Values estimated by a neural network (not calculations)

ML-HSE06 with spin–orbit coupling run on InP/InAs0.25P0.4375Sb0.3125 heterojunction, coherently strained to (001)-oriented GaAs (remark: this method failed a lab check) finished: conduction band offset of InAs0.25P0.4375Sb0.3125 with respect to InP = -0.19 eV
ML-HSE06 with spin–orbit coupling run on HgxCd1−xTe (x = 0.5625)/CdSe1−xTex (x = 0.5) heterojunction, coherently strained to (001)-oriented Zn0.5625Cd0.4375Te (remark: this method failed a lab check) finished: conduction band offset of CdSe0.5Te0.5 with respect to Hg0.5625Cd0.4375Te = 0.29 eV
ML-HSE06 with spin–orbit coupling run on InxGa1−xSb (x = 0.5)/AlSb heterojunction, coherently strained to (001)-oriented GaSb (remark: this method failed a lab check) finished: conduction band offset of AlSb with respect to In0.5Ga0.5Sb = 0.55 eV
ML-HSE06 with spin–orbit coupling run on AlxGa1−xN (x = 0.0625)/InxAl1−xN (x = 0.25) heterojunction, coherently strained to (0001)-oriented ZnO (remark: this method failed a lab check) finished: conduction band offset of In0.25Al0.75N with respect to Al0.0625Ga0.9375N = 0.10 eV
ML-HSE06 with spin–orbit coupling run on Zn0.0625Mg0.9375S0.4375Te0.5625/CdS0.1875Se0.8125 on ZnTe(001) (remark: this method failed a lab check) finished: conduction band offset of CdS0.1875Se0.8125 with respect to Zn0.0625Mg0.9375S0.4375Te0.5625 = -1.47 eV
ML-HSE06 with spin–orbit coupling run on In0.0625Al0.9375N/In0.25Al0.3125Ga0.4375N on In0.25Al0.75N(0001) (remark: this method failed a lab check) finished: conduction band offset of In0.25Al0.3125Ga0.4375N with respect to In0.0625Al0.9375N = -1.23 eV
ML-HSE06 with spin–orbit coupling run on AlxGa1−xAs (x = 0.25)/Si1−xGex (x = 0.25) heterojunction, coherently strained to (110)-oriented Ge (remark: this method failed a lab check) finished: conduction band offset of Si0.75Ge0.25 with respect to Al0.25Ga0.75As = -0.44 eV
ML-HSE06 with spin–orbit coupling run on Ge/Al0.25Ga0.75As on InP(001) (remark: this method failed a lab check) finished: conduction band offset of Al0.25Ga0.75As with respect to Ge = 0.27 eV
ML-HSE06 with spin–orbit coupling run on ZnxCd1−xSe (x = 0.375)/Zn0.375Cd0.625Se0.625Te0.375 heterojunction, coherently strained to (110)-oriented In0.125Ga0.875P (remark: this method failed a lab check) finished: conduction band offset of Zn0.375Cd0.625Se0.625Te0.375 with respect to Zn0.375Cd0.625Se = 0.02 eV
ML-HSE06 with spin–orbit coupling run on CdTe/Hg0.3125Zn0.5625Cd0.125Te on CdTe(001) (remark: this method failed a lab check) finished: conduction band offset of Hg0.3125Zn0.5625Cd0.125Te with respect to CdTe = -0.21 eV
ML-HSE06 with spin–orbit coupling run on AlAs/In0.1875Al0.8125As0.5625P0.4375 heterojunction, coherently strained to (001)-oriented AlAs0.375P0.625 (remark: this method failed a lab check) finished: conduction band offset of In0.1875Al0.8125As0.5625P0.4375 with respect to AlAs = 0.00 eV
ML-HSE06 with spin–orbit coupling run on InxGa1−xAs (x = 0.125)/AlAs heterojunction, coherently strained to (001)-oriented Ge (remark: this method failed a lab check) finished: conduction band offset of AlAs with respect to In0.125Ga0.875As = 0.23 eV